At the ML-HSE06 with spin-orbit coupling where it matters, over all directions level, AgGa2AsTe2 (P-1, triclinic) shows a mean electron mass of 0.098 m_e.
According to ML-DFT (r2SCAN), Sr3MgCoH9 (I4mm, tetragonal) has a mean electron mass of 0.95 m_e.
According to ML-r²SCAN+rVV10, SnTe2 (P1) has a mean electron mass of 0.50 m_e.
At the ML-DFT (r2SCAN) level, CaNb2V2O11 (R-3m, rhombohedral) shows a mean electron mass of 0.93 m_e.
At the ML-r²SCAN+rVV10 level, K2NpNiGeTe4Se2 (P-1) shows a mean electron mass of 4.1 m_e.
At the ML-DFT (r2SCAN) level, Rb3Bi(AsO4)2 (P-3m1, trigonal) shows a mean electron mass of 0.47 m_e.
At the ML-DFT (r2SCAN) level, K2Hg(SeO4)2 (P1, triclinic) shows a mean electron mass of 0.66 m_e.
According to ML-HSE06 with spin-orbit coupling where it matters, AlGeS (R-3m, rhombohedral) has a mean electron mass of 0.49 m_e.
According to ML-r²SCAN+rVV10, RbNaSr2Br6 (R3, rhombohedral) has a mean electron mass of 0.38 m_e.
At the ML-r²SCAN+rVV10 level, VOF3 (Pc) shows a mean electron mass of 12.4 m_e.
At the ML-r²SCAN+rVV10 level, SrZnAl2S5 (P2_12_12_1, orthorhombic) shows a mean electron mass of 0.54 m_e.
At the ML-r²SCAN+rVV10 level, C14H15MgBCl4NO2 (P-1) shows a mean electron mass of 8.0 m_e.
According to ML-r²SCAN+rVV10, C34H18O2 (C2, monoclinic) has a mean electron mass of 5.0 m_e.
According to ML-r²SCAN+rVV10, Zn3Sn2Bi4O13 (R32, rhombohedral) has a mean electron mass of 1.25 m_e.
At the ML-r²SCAN+rVV10 level, Li3Sb (Fm-3m) shows a mean electron mass of 0.34 m_e.
According to ML-r²SCAN+rVV10, BaLuAgTe3 (P1, triclinic) has a mean electron mass of 0.48 m_e.